To the reader: each result here is what a machine-learned model estimates the named functional would give, not a calculation or measurement. Some random noise has been added.

We report the surrogate DFT-r2SCAN segregation energy per dopant atom for substitutional tin on the Si site at the junction of NiGe and Si(111) (remark: an idealized interface) as -0.4 eV.
For reference, the surrogate DFT-r2SCAN interfacial dopant segregation energy for the antimony-on-Si substitution where Hf2Au meets Si(110) (remark: an idealized interface) is about -1.20 eV.
Modelling one niobium atom in an interstitial position in the interfacial region of ErSi/Ge(100) (remark: an idealized interface) with surrogate DFT-r2SCAN, one finds that the interface segregation energy (lowest-energy interface site minus semiconductor bulk site) is about -1.7 eV.
The surrogate DFT-r2SCAN prediction for the dopant segregation energy of Rh2Ge (Co2Si type) on SiGe(100) with the Pd_i defect at the interface (remark: an idealized interface) is -1.7 eV.
Surrogate DFT-r2SCAN segregation energy (energy change on moving the dopant from inside the semiconductor to its most stable interface site) for a single sulfur atom replacing Si where Pt3In (relaxed from COD 9009698) meets Si(110) (remark: an idealized interface): -2.1 eV.
Surrogate DFT-r2SCAN | interstitial chromium at an interface site in the La/Ge(100) stack (remark: an idealized interface) | segregation energy (minimum dopant energy over interface sites minus its energy within the semiconductor) | -1.95 eV
With exchange and correlation described by surrogate DFT-r2SCAN, the segregation energy per dopant atom for a single beryllium atom replacing Si at the junction of Cr and Si(100) (remark: an idealized interface) is about -2.2 eV.
For reference, the surrogate DFT-r2SCAN segregation energy (minimum dopant energy over interface sites minus its energy within the semiconductor) for substitutional carbon on the Ge site at the Ge(100) face beneath a layer of GdSi (remark: an idealized interface) is -2.4 eV.
The interfacial segregation energy for TiGe2 (C54) on Si(111) with a single sulfur atom replacing Si at the interface (remark: an idealized interface), according to surrogate DFT-r2SCAN, is -2.1 eV.
Method: surrogate DFT-r2SCAN; property: bulk-to-interface transfer energy (dopant energy at the best interface site minus that in the semiconductor); structure: a single nitrogen interstitial at the boundary between Si(100) and a film of VGe2 (remark: an idealized interface); value: -2.13 eV.
For the segregation energy (final minus initial energy as the dopant leaves the semiconductor interior for the best interface site) of tellurium at a site normally held by Si at the interface between ReSi (relaxed from COD 4124670) and Si(111) (remark: an idealized interface), surrogate DFT-r2SCAN yields about -1.46 eV.
Evaluating the dopant segregation energy for palladium at an interstitial site at the Mo3Si/Ge(100) interface (remark: an idealized interface) with surrogate DFT-r2SCAN gives -1.79 eV.
Q: What is the surrogate DFT-r2SCAN dopant segregation energy (best interface site relative to the semiconductor interior, negative if the interface is preferred) for a single molybdenum interstitial at the interface of Ca (fcc) on Si(110) (remark: an idealized interface)? A: -2.18 eV.
For an interstitial hafnium atom at the junction of a-Ta0.8Zr0.2O2.4 and SiGe3(001) (remark: an idealized interface; a learned potential made the glass), the surrogate DFT-r2SCAN dopant segregation energy (positive if the dopant prefers the semiconductor interior to every interface site) is -7.1 eV.
Q: What is the surrogate DFT-r2SCAN dopant segregation energy (best interface site relative to the semiconductor interior, negative if the interface is preferred) for manganese at an interstitial site at the interface that Si(111) forms with Ta2Co (remark: an idealized interface)? A: about -2.30 eV.
Surrogate DFT-r2SCAN | the Sn_Si substitutional defect located at the Si(100)/a-HfSiO4 boundary (remark: an idealized interface; a learned potential made the glass) | interfacial segregation energy | -0.03 eV
For the As_Si substitutional defect at the plane of contact between Ba and Si(100) (remark: an idealized interface), we find the surrogate DFT-r2SCAN dopant segregation energy (positive if the dopant prefers the semiconductor interior to every interface site) to be about -0.77 eV.
